Neural-network predictions

With ML-r²SCAN, we obtain for Bi2Al30Mg3Sr [Pmmm] a formation energy of 0.03 eV per atom.

Calculations on the ScLa3N4(121) surface [P2/c] (from the bulk band edges) with ML-HSE yield an ionization potential of 3.06 eV.

Calculations on monolayer SnS2 in contact with NbN(100) with ML-r2SCAN+rVV10 with HSE06 band edges (remark: this method failed a lab check) yield an electron barrier of 0.23 eV.

Calculations on Si16As7S77 glass with ML-HSE (remark: a learned potential made the glass) yield an estimated gap without tail states of 3.34 eV.

Calculations on cubic NaBr(100)/hexagonal SrIn2P2(0001) with ML-r2SCAN+rVV10 with HSE06 band edges yield a valence offset (film less substrate) of -3.55 eV.

With ML-r2SCAN+U, we obtain for AlCoLa2O6 [R-3] (absolute temperature 300 K) an isotopically pure lattice thermal conductivity of 5.0 W/(m K).

With an ML model of the study of adsorption in HSE06 (starting from r2SCAN's structures), we obtain for the Si9Sn2Rh12Pb(10-11) surface [P-3m1] an adsorption energy of O by HSE06 of -0.03 eV.

Calculations on Sn2Pb2CaBa [R-3m] with ML-r²SCAN yield a mean linear thermal expansion at 300 K of 15.9 ppm/K.

Calculations on PbF2 [Fm-3m] with ML-PBE0 yield an estimated band gap of 6.35 eV.

Calculations on an orthorhombic TiB(001) contact on monoclinic NdCuS2(011) with ML-r2SCAN+rVV10 with HSE06 band edges (remark: this method failed a lab check; 4f levels left out) yield an electron barrier of 0.58 eV.

Calculations on a Mg-for-B substitution in B2AsP [R3m] with ML-DD-RSH-CAM (remark: further charges may be stable) yield a transition level above valence band (0/-1) of 0.21 eV.

Calculations on the YScO3–PbSn0.25Ti0.75O3 heterointerface, coherently strained to (001)-oriented Ca0.5Pb0.5HfO3 with an ML model of a dielectric-dependent hybrid + spin-orbit coupling (remark: this method failed a lab check) yield an electron barrier from the first layer into the second of -3.05 eV.

With ML-r2SCAN+rVV10 with HSE06 band edges, we obtain for monolayer GaSe in contact with PtTe2 (remark: this method failed a lab check) an electron barrier of 0.98 eV.

Calculations on Ge/AlAs0.125P0.875 on Al0.125Ga0.875P(001) with ML-HSE06 + spin-orbit coupling (remark: this method failed a lab check) yield a hole barrier from the first layer into the second of 1.83 eV.

With ML-r2SCAN+rVV10, we obtain for Ga15Ge10As25S50 glass (remark: a learned potential made the glass) a density of 3.54 g/cm³.

With ML-r²SCAN, we obtain for NbTl2KO4 [Pmn21] an electronic permittivity by r2SCAN of 3.96.

Calculations on Ba2Ta2O7 [Cmc21] with ML-HSE yield an electronic permittivity of 4.04.

Calculations on CuNbNaF9 [Pmn21] with ML-r²SCAN yield an electronic permittivity of 2.56.

With ML-r²SCAN, we obtain for Tl3AsO4 [P63] a formation energy of -1.16 eV per atom.

Calculations on Cu(111) on YF3(001) (β-YF3 structure) with ML-r2SCAN+rVV10 (remark: this method failed a lab check) yield a work of separation of 0.59 J/m².

Calculations on CaMg2CdBr8 [C2/m] with ML-r2SCAN+rVV10 yield a mean electron effective mass of 0.44 electron masses.

With ML-r²SCAN, we obtain for CsCu4B3O9 [C2/m] (absolute temperature 300 K) an isotopically pure lattice thermal conductivity of 1.70 W/(m K).

With ML-HSE, we obtain for Mn2GeAsRh2 [Pm-3m] an estimated band gap of 0.00 eV.

Calculations on the LaAl0.25Lu0.75O3–K0.5Ag0.5SbO3 heterointerface, coherently strained to (001)-oriented La0.5Y0.5ScO3 with an ML model of a dielectric-dependent hybrid + spin-orbit coupling (remark: this method failed a lab check) yield an electron barrier from the first layer into the second of -4.04 eV.

With ML-DD-RSH-CAM, we obtain for a Co-for-Hf substitution in SnHfSi2O7 [C2] (remark: further charges may be stable) a transition level above valence band (0/-1) of 0.69 eV.

With ML-r2SCAN+rVV10 with HSE06 band edges, we obtain for monolayer SnSe2 in contact with Hf(0001) (remark: this method failed a lab check) an electron barrier of 0.60 eV.

With ML-r2SCAN with HSE06's shift, we obtain for amorphous Ta81La15Si4 oxide (remark: a learned potential made the glass; this method failed a lab check) an estimated Tauc gap of 4.76 eV.

With ML-r2SCAN with HSE06 band edges, we obtain for a Ti3Ga/β-Ga2O3(001) stack (remark: this method failed a lab check) an electron barrier of -0.08 eV.

Calculations on Al0.0625Ga0.9375As0.6875P0.3125/In0.25Al0.3125Ga0.4375Sb on InAs(001) with ML-HSE06 + spin-orbit coupling (remark: this method failed a lab check) yield a hole barrier from the first layer into the second of -0.33 eV.

With an ML model of a dielectric-dependent hybrid + spin-orbit coupling, we obtain for the Ba0.5Sr0.5ZrO3–SrHfO3 heterointerface, coherently strained to (001)-oriented SrZr0.25Ti0.75O3 (remark: this method failed a lab check) an electron barrier from the first layer into the second of 0.82 eV.

With ML-HSE, we obtain for Cr3SeI4Cl3 [P3m1] an estimated band gap of 1.53 eV.

Calculations on the BiBaBTe4(001) surface [C2/m] (from the bulk band edges) with ML-r²SCAN yield an ionization potential of 5.02 eV.